Estimates, from a fitted model

For each compound: ML-estimated energy gap [eV]; ML-estimated melting point [K]; ML-estimated volume per atom V₀ [Å³ per atom]; ML-estimated bulk modulus [GPa]; ML-estimated static dielectric constant
Mg3Bi4O9, 2.82 1351 14.33 76 26.7
Mg3Sb1.9Bi0.1, 0.67 1250 26.4 39.3 27.5
monoclinic CaCdSiSe4 (P21/m, monoclinic), 2.75 1216 25.6 41.2 11.8
LaO0.17F0.83BiSSe, 0.81 1386 23.5 63 51
Ba2NdAlTe5, 1.45 1435 35.4 32.7 15.6
Ba3Se2O, 3.12 1806 30.8 44.8 14.5
SrCa2TeO6, 4.12 2307 13.62 121 13.0
orthorhombic Rb0.1Li0.9NdSiS4 (Ama2, orthorhombic), 3.46 1343 22.1 41.5 11.9
Rb2Er3HgCl13, 4.74 825 29.0 18.7 7.5
Si0.98Sb0.02, 1.02 1462 20.5 91 12.2
Sm2Pb2O7, 2.66 1834 14.12 163 21.0
Zn0.95Cd0.05Te, 2.23 1444 28.3 49.5 10.0
Ag0.4Cu0.6BiPbSe3, 0.41 947 25.9 44.7 76
K8Zn3Ge9Te25S3, 1.11 803 33.2 18.6 10.7
Cs0.9K0.1LiMoO4, 4.28 1063 18.75 23.5 6.5
SbSrClO2, 3.60 1208 19.06 47.7 11.3